Surrogate-model predictions

## wurtzite GaN, Mo_{Ga}–Si_{Ga}
ML-estimated DFT-HSE06 results
E_bind (energy cost of separating the pair) for neutral pair from neutral constituents: 0.17 eV

## rocksalt MgO, V_{Mg}–Cu_{i}
surrogate DFT-HSE06 results
E_bind (energy cost of separating the pair) for EF at the VBM: 2.08 eV

## cubic InP (F-43m), Na_{In}–Sn_{In}
ML-predicted DFT-HSE06 results
E_bind (energy cost of separating the pair) for (Na_{In}–Sn_{In})′ from Na_{In}′′ + Sn_{In}^{•}: 0.61 eV

## monoclinic ZrO2, Sr_{Zr}–O_{i}
ML-predicted DFT-HSE06 results
E_bind (energy cost of separating the pair) for (Sr_{Zr}–O_{i})^{×} from Sr_{Zr}^{×} + O_{i}^{×}: 1.5 eV